Estimated by a model fitted to DFT

Within ML-r2SCAN, Na on C moving with a neighbouring V_C in the +1 charge state in SiC (4H) is found to have an activation energy for migration of 4.89 eV.
Within estimated r2SCAN, migration of interstitial As in GeO2 (P42/mnm) (rutile, charge -1) is found to have an energy barrier for diffusion (excluding formation) of 0.96 eV.
Within ML-predicted HSE06, the Cl_Ge-Cl_i complex in diamond-cubic Ge (Fd-3m) is found to have a charge-conserving binding energy for Cl_Ge(+1) + Cl_i(+1) → Cl_Ge–Cl_i(+2) of 1.49 eV.
Cl occupying one Si site paired with the Co interstitial at nearest-neighbour distance in diamond cubic Si was studied in ML-predicted HSE06, where its binding energy, neutral complex from neutral partners equals 1.33 eV.